These calculated values have been blurred a little, so none is exact

## monoclinic HfO2 (P21/c), substitutional In on the Hf site paired with In on the Hf sublattice at nearest-neighbour distance
approximate HSE06 results
stabilization energy of the pair in In_Hf(-1) + In_Hf(-1) → In_Hf–In_Hf(-2): -0.09 eV

## α-Al2O3 (R-3c), Ca_Al substitutional defect directly beside C substituting for O
approximate HSE06 results
binding energy associated with C_O(-1) + Ca_Al(-1) → C_O–Ca_Al(-2): -0.99 eV

## wurtzite GaN, N_i interstitial beside an extra, interstitial N atom
approximate HSE06 results
stabilization energy of the pair in N_i(0) + N_i(0) → N_i–N_i(0): 1.8 eV

## α-quartz SiO2 (P3221), complex of substitutional Ga on the Si sublattice and Hf substituting for Si
approximate HSE06 results
remark: Ga_Si–Hf_Si(-1) is lower with its parts further apart
Fermi-level-dependent binding energy at the conduction band's bottom: -0.39 eV

## wurtzite AlN (P63mc), 1NN complex of Be substituting for Al with the Be_Al substitutional defect
approximate HSE06 results
binding energy with pair and constituents neutral: 0.13 eV